thorium oxysulfide (001) deposited on monoclinic hafnium oxide (101̄) | ML-r2SCAN+rVV10 | interface dipole: 0.31 eV
titanium dioxide (110) (P4₂/mnm) deposited on indium phosphide (100), fit 2 | ML-r2SCAN+rVV10 | interface dipole: 0.17 eV
RbO (011) deposited on Ba₂ZnAs₂ (010) | ML-r2SCAN+rVV10 | interface dipole: -1.65 eV
potassium cuprate(III) (010) deposited on strontium selenide (100) | ML-r2SCAN+rVV10 | interface dipole: -1.00 eV
indium (101) deposited on terbium arsenate (100) | ML-r2SCAN+rVV10 | interface dipole: -0.25 eV
Ti₃O (0001) deposited on germanium (111) | ML-r2SCAN+rVV10 | interface dipole: -0.01 eV
F-43m YNiSb(110) on F-43m HoNiSb(110) | ML-r2SCAN+rVV10 | interface dipole: -0.05 eV
barium fluoride (111) deposited on Y₃GaO₆ (110) | ML-r2SCAN+rVV10 | interface dipole: -0.22 eV
chromium aluminum carbide (0001) deposited on MgAs (001) (Pbca) | ML-r2SCAN+rVV10 | interface dipole: 0.53 eV
calcium carbonate (213̄4) deposited on zinc-blende boron nitride (110) | ML-r2SCAN+rVV10 | interface dipole: -1.72 eV
magnesium fluoride (100) deposited on zinc silicon nitride (010) | ML-r2SCAN+rVV10 | interface dipole: 0.37 eV
MgPSe₃ (0001) deposited on strontium stannate (010) | ML-r2SCAN+rVV10 | interface dipole: -0.59 eV